Estimates, from a fitted model

Columns: ML-estimated Young's modulus [GPa]; ML-estimated room-temperature thermal conductivity [W/(m K)]; ML-estimated bulk modulus B [GPa]; ML-estimated highest optical phonon frequency [meV]; ML-estimated formation enthalpy [eV/atom]
Er$_{0.1}$Gd$_{0.9}$ 56 6.1 38 15.1 -0.10
HfP$_{2}$O$_{7}$ 138 6.8 100 161 -3.0
Dy$_{3}$SnO 119 9.8 90 41.2 -1.7
Sc1.3Yb0.7Si2O7 (space group C2/m) 204 5.2 160 136 -3.5
LiNi 90 98 79 56.3 -0.05
Mg$_{0.7}$Al$_{0.09}$Rh$_{0.06}$Cu$_{0.15}$B$_{2}$ 265 41.6 150 116 -0.24
KAs$_{0.72}$Sb$_{0.28}$S$_{2}$ 22.3 0.97 17 49.2 -0.75
V$_{2}$Au 178 19.2 190 37.2 -0.06